Machine-learned estimates follow: all values approximate what the named method would give, and none is a calculation or measurement. Some random noise has been added.

For an overlayer of Mo(110) on YF3(010) with titanium impurities at 1.1e15 cm⁻² at the buried interface (remark: this method failed a lab check: a work of adhesion's change between two substrates), the ML-predicted r2SCAN+rVV10 work of separation is about 1.53 J/m2.
Note on Al-terminated Ti3AlC2(0001) covered first with 7.0 atoms/nm² of hydrogen and then with Ir(111) (remark: not checked against measurements): relaxed separation energy per unit area with ML-predicted r²SCAN is 3.2 J/m2.
For CuAu(101) deposited over phosphorus at a dose of 8.1e14 cm^-2 on ZnF2(110) (remark: this method failed a lab check: a work of adhesion's change between two substrates), the relaxed interfacial work of separation at the ML-predicted r2SCAN+rVV10 level of theory is 0.5 J/m2.
Result for the Mg(0001)/YOF(0001) interface after the addition of a sheet density of 5.8e14 magnesium atoms per cm² (remark: not checked against measurements), ML-predicted r²SCAN level, relaxed separation energy per unit area: about 0.55 J/m2.
